# Learned estimates of DFT results for known or invented materials

Al2MgY2 (P4/mbm, No. 127) by ML-r²SCAN → bulk modulus B 61 GPa
Zn3PbNi2 (P4/mmm, No. 123) by ML-r²SCAN → plasma frequency 5.93 eV
RuMgSr2O5 (C2/m, No. 12), at 300 K by ML-r²SCAN → lattice thermal conductivity κ_pure of isotopically pure material 4.0 W/m-K
Ti4C2Sb (Cmcm, No. 63) by ML-r²SCAN → modulus of rigidity 92 GPa
C16H20MnGa8O6 (P-1, No. 2) by ML-r2SCAN+rVV10 → hole effective mass 19.1 m_e
Bi5NbLi11 (Cm, No. 8) by ML-r²SCAN → modulus of rigidity 18.2 GPa
TiAl (101)/scheelite-structured SrMoO4 (112) by ML-r2SCAN+rVV10 with HSE06 band edges → n-type SBH 0.67 eV
Au2Ag2CoZnLa8 (Cmcm, No. 63) by ML-r²SCAN → room-temperature resistivity 138 uOhm cm
largely disordered La3Hf on amorphous HfSiO4 by ML-r²SCAN (remark: a learned potential made the glass; this method failed a lab check) → metal gate effective work function 3.61 eV
(001)-oriented FeCaO2Cl surface (C2/m, No. 12), from the bulk band edges by ML-r2SCAN+U → IP 6.76 eV
InFeCa (Pnma, No. 62) by ML-r2SCAN, quasi-harmonic to first order → direction-averaged linear expansion coefficient αL(300 K) computed with the r2SCAN functional 16.1 ppm/°C
(131)-oriented ZnMn2N surface (Cmcm, No. 63) by ML-PBEsol → surface formation energy 1.65 J m-2
In0.25Ga0.75As0.6875Sb0.3125/In0.3125Al0.6875As0.5P0.5 grown on InP(001) by ML-HSE06 with spin–orbit coupling (remark: this method failed a lab check) → conduction band offset (second layer relative to the first layer) 0.43 eV
ZnF2 (101) (P42/mnm) with a NaCl (100) (Fm-3m) overlayer by ML-r2SCAN+rVV10 with HSE06 band edges → valence band offset (film relative to the substrate) 1.24 eV
V2SnBr6 (P2221, No. 17) by ML-HSE06 → predicted band gap Eg 3.08 eV
Ce (111)/C (111) (diamond type) by ML-r2SCAN+rVV10 with HSE06 band edges → n-type SBH 3.86 eV
(10-1)-oriented BaSi3O5 surface (P21/m, No. 11) by ML-r²SCAN → surface formation energy 0.76 J m-2
AuMnInTe3 (Cm) by ML-r2SCAN+rVV10 → bulk modulus B 42.6 GPa
AuBr (001) (P42/ncm) with a ZnIn2Se4 (100) (I-4) overlayer by ML-r2SCAN+rVV10 with HSE06 band edges → valence band offset (film relative to the substrate) -0.95 eV
β-Al1.25Ga0.75O3/β-Al0.5In0.25Ga1.25O3 on β-Al0.75Ga1.25O3(−201) by an ML model of a dielectric-dependent hybrid with spin–orbit coupling (remark: this method failed a lab check) → valence band offset (first layer relative to the second layer) -0.50 eV
Sc2O3 on monolayer MoSe2 by ML-r2SCAN with hybrid band edges (remark: a learned potential made the glass; this method failed a lab check) → conduction band offset (insulator relative to the semiconductor) 2.36 eV
AgRh3BaB (P6/mmm, No. 191) by ML-r²SCAN → bulk modulus B 128 GPa
RaH2 (I4/mmm) by ML-r²SCAN → bulk modulus B 25.7 GPa
NaTaO3/Sr0.5Ca0.5Sn0.25Ti0.75O3 grown on LaAlO3(001) by an ML model of a dielectric-dependent hybrid with spin–orbit coupling (remark: this method failed a lab check) → valence band offset (first layer relative to the second layer) -0.32 eV
amorphous sodium-antimony-tellurium-selenium (24 at.% Na, 32 at.% Sb, 25 at.% Te and 19 at.% Se) by ML-r2SCAN+rVV10 (remark: a learned potential made the glass) → formation energy per atom -0.30 eV per atom
Sc3NiPd2Sn3 (P-62m) by ML-r²SCAN → plasma frequency 2.91 eV
Ba2ZrO4 (001) (I4/mmm) on top of BaAgP (10-10) (P63/mmc) by ML-r2SCAN+rVV10 (remark: this method failed a lab check) → ideal work of separation 0.57 J m-2
(101)-oriented NpMg2Hf3BrO9 surface (P4nc, No. 104), from the bulk band edges by ML-HSE06 → IP 4.51 eV
BaxSr1−xHfO3 (x = 0.5)/NaTaO3 grown on SrTiO3(001) by an ML model of a dielectric-dependent hybrid with spin–orbit coupling (remark: this method failed a lab check) → conduction band offset (second layer relative to the first layer) -1.56 eV
Y4PBr6 (Pbam, No. 55) by ML-r2SCAN+rVV10 → bulk modulus B 28.9 GPa
amorphous Si71Al27B2 oxide by ML-r²SCAN (remark: a learned potential made the glass) → DC dielectric constant 4.49
(312)-oriented Co3NiNaO8 surface (C2/m, No. 12) by ML-r²SCAN → surface formation energy 0.92 J m-2